Estimated by a model fitted to DFT

C49 ZrSi2(021) deposited on cubic Ge(110) by ML-predicted r2SCAN+rVV10 (remark: this method failed a lab check: work of separation) -> W_sep 1.83 J/m^2
Au(111)/N-terminated Ta2N(0001) interface by ML-predicted r2SCAN+rVV10 (remark: this method has passed no lab check, and failed one on pairs that react) -> W_sep 1.33 J/m^2